ML-r2SCAN gives AlNbZr₂ (space group #131) an E_f of -0.22 eV per atom.

ML-r2SCAN gives CrTiSi (space group #129) a bulk elastic modulus of 133 GPa.

ML-HSE06 gives ZnSi64 (space group P23) (remark: without LO-TO splitting) a highest Γ-point phonon frequency of 523 cm-1.

ML-r2SCAN gives HfSiO₄ covered by TaSi (remark: a learned potential made the glass) an unrelaxed interfacial separation energy per unit area of 0.99 J/m2.